Formula, Symmetry, Theory, Elastic constant (C11) [GPa]
Cs8ScBi7S16, "P-1, no. 2", ML-r2SCAN+rVV10, 51
AgAuAl, "Cmcm, no. 63", ML-r²SCAN, 161
ThOs2P2, P4/nmm, ML-r²SCAN, 353
HNiP3O9, "P212121, no. 19", ML-r2SCAN+U, 131
Hf13S24, P-1, ML-r2SCAN+rVV10, 119
Mn2CrSi6, C222, ML-r²SCAN, 409
HgRh2O4, "Fd-3m, no. 227", ML-r²SCAN, 222
SrRh2Ge2, P4/nmm, ML-r²SCAN, 168
VCo5Ga4, "P4/mmm, no. 123", ML-r²SCAN, 258
TaNb7Fe7Co, P-3m1, ML-r²SCAN, 292
C8H11N3O3S, "P-1, no. 2", ML-r2SCAN+rVV10, 25
YPdIn5, "P4/mmm, no. 123", ML-r²SCAN, 117
LaAlTl12Cd2F22, "P-4, no. 81", ML-r²SCAN, 45
Ti2NiPt9, "P4/mmm, no. 123", ML-r²SCAN, 359
YMn3Al2, "P63/mmc, no. 194", ML-r²SCAN, 157
La2Pt2Ir3C4, "Fmmm, no. 69", ML-r²SCAN, 349